Estimates for ideal, clean interfaces

## Pm-3m TmMg(100) on R-3m Bi(01-12)
surrogate r²SCAN+rVV10 results
work of separation per unit area: 2.04 J m⁻²

## Fm-3m Yb(111) on Pnma NiGe(101)
surrogate r²SCAN+rVV10 results
work of separation per unit area: 2.65 J m⁻²

## Pm-3m SrMnO3(110) on F-43m GaP(110)
surrogate r²SCAN+rVV10 results
work of separation per unit area: 1.33 J m⁻²

## Tc (0001)/BaSnF₆ (11-20) interface
surrogate r²SCAN+rVV10 results
remark: this method failed a lab check: work of separation
work of separation per unit area: 0.67 J m⁻²

## Pnma PdGe(101) on Im-3m Ir3Ge7(100)
surrogate r²SCAN+rVV10 results
work of separation per unit area: 1.92 J m⁻²

## Cu₃Sn (100)/CoSi₂ (111) interface
surrogate r²SCAN+rVV10 results
work of separation per unit area: 2.4 J m⁻²

## YGe (010)/GaSb (110) interface
surrogate r²SCAN+rVV10 results
remark: this method failed a lab check: work of separation
work of separation per unit area: 1.33 J m⁻²

## Ir (100)/PtSn (10-11) interface
surrogate r²SCAN+rVV10 results
work of separation per unit area: 3.71 J m⁻²

## Ni₂Si (100)/MgTe₂ (100) interface
surrogate r²SCAN+rVV10 results
remark: this method failed a lab check: work of separation
work of separation per unit area: 1.72 J m⁻²

## Pm-3m Ni3Si(110) on R-3c InF3(01-12)
surrogate r²SCAN+rVV10 results
remark: this method failed a lab check: work of separation
work of separation per unit area: 1.42 J m⁻²

## VH₂ (110)/Ni₃Ge (100) interface
surrogate r²SCAN+rVV10 results
work of separation per unit area: 3.96 J m⁻²

## Pm-3n Mo3Si(110) on Fm-3m Co2MnGe(110)
surrogate r²SCAN+rVV10 results
work of separation per unit area: 4.73 J m⁻²